Estimated by a model fitted to DFT

| Compound | Method | Remark | Work of separation [J/m²] |
|---|---|---|---|
| AlTi4N3 (0001) [P6_3/mmc]/CuAl2 (211) [I4/mcm] interface | ML-estimated r²SCAN+rVV10 | - | 4.06 |
| NaAlF4 (010) [Cmcm]/GdAlO3 (001) [Pnma] interface | ML-estimated r²SCAN+rVV10 | - | 1.11 |
| Fm-3m ThN(100) on Pm-3m NdZn(111) | ML-estimated r²SCAN+rVV10 | - | 1.93 |
| P4/mmm CuAu(101) on Pm-3m CuAu3(100) | ML-estimated r²SCAN+rVV10 | - | 2.75 |
| PmPo (100) [Fm-3m]/KBr (100) [Fm-3m] interface | ML-estimated r²SCAN+rVV10 | this method failed a lab check: work of separation | 0.57 |
| V3Si (100) [Pm-3n]/LuS (100) [Fm-3m] interface | ML-estimated r²SCAN+rVV10 | - | 2.07 |
| NiSi (011) [Pnma]/MoC (11-20) [P-6m2] interface | ML-estimated r²SCAN+rVV10 | - | 4.15 |
| Ni3Ge (111) [Pm-3m]/CrB (010) [Cmcm] interface | ML-estimated r²SCAN+rVV10 | - | 4.36 |
| CrO2 (100) [P4_2/mnm]/RuO2 (110) [P4_2/mnm] interface | ML-estimated r²SCAN+rVV10 | - | 1.79 |
| Zr (0001) [P6_3/mmc]/PdSi (111) [Pnma] interface | ML-estimated r²SCAN+rVV10 | - | 3.92 |
| CaWO4 (112) [I4_1/a]/Cu2ZnGeSe4 (101) [I-42m] interface | ML-estimated r²SCAN+rVV10 | - | 0.52 |
| V3Sb (111) [Pm-3n]/Ti5Si4 (100) [P4_12_12] interface | ML-estimated r²SCAN+rVV10 | - | 4.34 |
| Y2C (10-14) [R-3m]/V3Si (100) [Pm-3n] interface | ML-estimated r²SCAN+rVV10 | - | 2.6 |
| YbIn (100) [Pm-3m]/Ta3N5 (110) [Cmcm] interface | ML-estimated r²SCAN+rVV10 | this method failed a lab check: work of separation | 1.98 |
| Ce (001) deposited on LiGaO2 (100) (β-NaFeO2 structure) | ML-estimated r²SCAN+rVV10 | this method failed a lab check: a work of adhesion's change between two substrates | 2.4 |
| CuZn (110) deposited on Mo2N (101) (anti-anatase structure) | ML-estimated r²SCAN+rVV10 | this method has passed no lab check, and failed one on pairs that react | 2.69 |